According to ML-r²SCAN with HSE06 band edges, Sr_K in hexagonal KMgAsO4 [#188] (in the growth that favours it most) (remark: further charges may be stable) has a formation energy with Fermi level in mid gap of 0.08 eV. At the ML-r²SCAN+U level, triclinic Zr15GeO32 [#1] shows a predicted band gap of 4.22 eV. At the ML-r2SCAN meta-GGA level, Y4Al3NiSn2 [C2/m] shows a plasma frequency of 2.53 eV. At the ML-HSE06 + SOC level, the In0.125Al0.1875Ga0.6875P/GaP interface on a (110) GaP substrate (remark: this method failed a lab check) shows an electron barrier from the first layer into the second of 0.21 eV. According to ML-r2SCAN meta-GGA, the crystalline Hf3Nb/a-Al2O3 interface, with 7 O/nm² at the interface (remark: a learned potential made the glass; this method failed a lab check) has an effective work function of 3.46 eV. At the ML-r²SCAN+rVV10 level, tetragonal Mg4Ag3Ga [#123] shows a predicted band gap of 0.00 eV. According to ML-r²SCAN+U, PbMn(AsO4)2 [C2/m] (remark: without LO-TO splitting) has a highest zone-center phonon frequency of 923 cm⁻¹. According to ML-r²SCAN with HSE06 band edges, N_O in rhombohedral Zn2CoTeO6 [#146] (in the growth that favours it most) (remark: further charges may be stable) has a formation energy with Fermi level in mid gap of 3.91 eV. According to ML-r²SCAN+rVV10 with HSE06 band edges, monolayer SnSe on Pt(100) (remark: this method failed a lab check) has an electron barrier of 0.67 eV. According to ML-r²SCAN+rVV10, non-crystalline aluminum silicon strontium phosphorus oxide (Si/(Al+Si+Sr+P) = 0.29, Sr/(Al+Si+Sr+P) = 0.16, P/(Al+Si+Sr+P) = 0.07) (remark: a learned potential made the glass) has a formation energy of -3.13 eV/atom. According to ML-r²SCAN+rVV10, a rhombohedral RbHoS2 (0001)/cubic Au (111) junction (remark: this method failed a lab check) has a work of separation of 0.49 J/m². According to ML-r2SCAN meta-GGA, tetragonal Ge3Fe2Ni [#123] has a bulk modulus of 135 GPa. At the ML-r2SCAN meta-GGA level, the aluminum–zinc anti-site defect pair in tetragonal ScZn4Al8 [#139] (charge: 0) shows an energy to exchange two nearby atoms of 0.04 eV. According to ML-HSE06 hybrid DFT, V_Cd in tetragonal CdSnAs2 [#122] (remark: further charges may be stable) has a transition level above valence band (0/-1) of 0.12 eV. According to ML-HSE06 hybrid DFT, the (031) surface of ZnInCrSe4 [Imma] (from the bulk band edges) has an ionization potential of 6.09 eV. According to ML-r²SCAN+rVV10, cubic CdIn2O4 [#227] has a bulk modulus of 153 GPa. At the ML-r²SCAN+rVV10 level, a tetragonal TlSe (110)/orthorhombic Ca2SnO4 (010) junction (remark: this method failed a lab check) shows a work of separation of 0.73 J/m². According to ML-r²SCAN+rVV10 with HSE06 band edges, orthorhombic Ca2Ge (100) with a cubic SrO (100) overlayer has a valence offset (film less substrate) of -3.90 eV. According to ML-HSEsol, cubic Tl3NbO4 [#217] has a static dielectric constant of 18.6. At the ML-r2SCAN meta-GGA level, the InGaP2 (110)/TiSi interface shows an interface energy of 0.69 J/m². According to ML-r2SCAN meta-GGA, the (111) surface of Fe2SB2 [Cmmm] has a work function of 4.89 eV. According to ML-r²SCAN+U, monoclinic Ba2Ni3O8 [#12] (at 300 K) has an isotopically pure lattice thermal conductivity of 9.2 W/(m K). At the ML-r2SCAN meta-GGA level, amorphous Al46Si39Sc15 oxide (remark: a learned potential made the glass) shows a formation energy of -3.11 eV/atom. According to ML-r²SCAN+rVV10 with HSE06 band edges, I41/amd ThSiO4(100) on P-4m2 HgCdTe2(001) [zincblende (100)] has a valence offset (film less substrate) of -3.38 eV.